Estimates from a network trained on simulations for real and hypothetical materials

* (010)-oriented wolframite-type ZnWO4 surface, from the bulk band edges: ML-r²SCAN ionization energy 7.41 eV
* (001)-oriented tetragonal BiVO4 surface (I41/a, tetragonal), from the bulk band edges: ML-HSE ionization energy 7.97 eV
* (1-11)-oriented triclinic C6H3O2NCl2 surface (P-1, triclinic), from the bulk band edges: ML-HSE ionization energy 6.50 eV
* (112)-oriented triclinic Y2(Mn2O4)3·6H2O surface (P-1, triclinic), from the bulk band edges: ML-HSE ionization energy 6.34 eV
* (131)-oriented orthorhombic C8H9ClO2 surface (Amm2, orthorhombic), from the bulk band edges: ML-HSE ionization energy 6.35 eV
* (010)-oriented triclinic RbCrF6 surface (P-1, triclinic), from the bulk band edges: ML-HSE ionization energy 9.68 eV
* (101)-oriented monoclinic BaMgVF6 surface (P2/m, monoclinic), from the bulk band edges: ML-r2SCAN+U+rVV10 ionization energy 3.66 eV
* (100)-oriented monoclinic FeVO4 surface (C2/m, monoclinic), from the bulk band edges: ML-r2SCAN+U ionization energy 9.22 eV